{"compound": "orthorhombic Na₂S₅", "space_group": "Pnma, #62", "method": "ML-r2SCAN+D4", "E_f [eV/atom]": -0.59}
{"compound": "monoclinic BiAgO₂", "space_group": "Pm, #6", "method": "ML-r²SCAN", "effective mass of electrons [m_0]": 0.52}
{"compound": "crystalline Ti3HfN4 on amorphous ZrO2", "method": "ML-r²SCAN", "remark": "a learned potential made the glass", "unrelaxed W_sep [J/m2]": 2.23}
{"compound": "amorphous Hf₀.₈Si₀.₂O₂/3C-SiC interface", "method": "ML-r2SCAN with hybrid band edges", "remark": "a learned potential made the glass; this method failed a lab check", "CBO (insulator minus the semiconductor) [eV]": 2.58}